Properties predicted by machine learning for real and hypothetical materials

Calculations on amorphous Ta49Si37Zr14 oxide with an ML model of a learned potential yield a density of 4.90 g/cm³.
Calculations on non-crystalline Al18.3Si17.5Sr4.9O43.3N16 with an ML model of a learned potential yield a density of 3.02 g/cm³.
Calculations on non-crystalline Y-doped SiO2 (17 cation % Y) with an ML model of a learned potential yield a density of 2.64 g/cm³.
With an ML model of a learned potential, we obtain for non-crystalline antimony-selenium-sulfur (28 at.% Sb, 60 at.% Se and 12 at.% S) a density of 4.82 g/cm³.
With an ML model of a learned potential, we obtain for amorphous Si36Al29Ta21Mg14 oxide a density of 3.78 g/cm³.
Calculations on amorphous Al60Sr21Ga19 oxide with an ML model of a learned potential yield a density of 3.47 g/cm³.
With an ML model of a learned potential, we obtain for non-crystalline Si20.8Sr17.1Y3.7O46.7N11.7 a density of 3.72 g/cm³.
Calculations on amorphous Si90Mg10 oxide with an ML model of a learned potential yield a density of 2.23 g/cm³.
With an ML model of a learned potential, we obtain for amorphous Si71Sr29 oxynitride with 12% N a density of 3.08 g/cm³.
With an ML model of a learned potential, we obtain for non-crystalline gallium-silicon-arsenic-tellurium-selenium (7 at.% Ga, 10 at.% Si, 33 at.% As, 40 at.% Te and 10 at.% Se) a density of 4.77 g/cm³.
Calculations on non-crystalline germanium-silicon-arsenic-sulfur (7 at.% Ge, 7 at.% Si, 18 at.% As and 68 at.% S) with an ML model of a learned potential yield a density of 2.40 g/cm³.
Calculations on non-crystalline Si29.3Al5.4Sr3.9O43N18.4 with an ML model of a learned potential yield a density of 2.82 g/cm³.
Calculations on amorphous Sb65Mg35 oxynitride with 36% N with an ML model of a learned potential yield a density of 4.67 g/cm³.
Calculations on non-crystalline Si22.5Y9.3Al7O44.7N16.5 with an ML model of a learned potential yield a density of 3.36 g/cm³.
Calculations on amorphous As oxynitride with 35% N with an ML model of a learned potential yield a density of 3.96 g/cm³.
With an ML model of a learned potential, we obtain for non-crystalline gallium-silicon-tellurium-selenium (14 at.% Ga, 37 at.% Si, 21 at.% Te and 28 at.% Se) a density of 3.97 g/cm³.
Calculations on non-crystalline gallium-germanium-silicon-selenium (21 at.% Ga, 8 at.% Ge, 15 at.% Si and 56 at.% Se) with an ML model of a learned potential yield a density of 4.12 g/cm³.
Calculations on non-crystalline gallium-germanium-selenium-sulfur (21 at.% Ga, 13 at.% Ge, 13 at.% Se and 53 at.% S) with an ML model of a learned potential yield a density of 3.22 g/cm³.
With an ML model of a learned potential, we obtain for non-crystalline Te-Y-Mg-La-O (cation ratio Te:Y:Mg:La = 57:24:10:9) a density of 4.85 g/cm³.
With an ML model of a learned potential, we obtain for non-crystalline Si/Ta-doped Al2O3 (8 cation % Si and 7 cation % Ta) a density of 3.39 g/cm³.
With an ML model of a learned potential, we obtain for non-crystalline Ga18.1Al11.3Ta10.9O36.4N23.3 a density of 5.39 g/cm³.
Calculations on non-crystalline Si-Ta-Y-O (cation ratio Si:Ta:Y = 63:28:9) with an ML model of a learned potential yield a density of 3.85 g/cm³.
Calculations on non-crystalline silicon-tellurium-selenium (19 at.% Si, 37 at.% Te and 44 at.% Se) with an ML model of a learned potential yield a density of 4.19 g/cm³.
Calculations on amorphous Sb65Sr32Sc3 oxide with an ML model of a learned potential yield a density of 4.48 g/cm³.
With an ML model of a learned potential, we obtain for non-crystalline Al18.2Si11.1Y10.3O51.3N9.1 a density of 3.51 g/cm³.
With an ML model of a learned potential, we obtain for non-crystalline antimony-sulfur (27 at.% Sb and 73 at.% S) a density of 3.50 g/cm³.
With an ML model of a learned potential, we obtain for amorphous Sb7Ga10Si48S35 a density of 3.11 g/cm³.
Calculations on non-crystalline Y-doped SiO2 (21 cation % Y) with an ML model of a learned potential yield a density of 2.77 g/cm³.
With an ML model of a learned potential, we obtain for non-crystalline aluminum-germanium-tellurium-selenium (8 at.% Al, 46 at.% Ge, 14 at.% Te and 32 at.% Se) a density of 4.73 g/cm³.
With an ML model of a learned potential, we obtain for non-crystalline Y-doped SiO2 (20 cation % Y) a density of 2.74 g/cm³.
Calculations on amorphous La61Si39 oxynitride with 24% N with an ML model of a learned potential yield a density of 5.19 g/cm³.
Calculations on non-crystalline Al-La-Si-Ta-O (cation ratio Al:La:Si:Ta = 42:28:24:6) with an ML model of a learned potential yield a density of 4.25 g/cm³.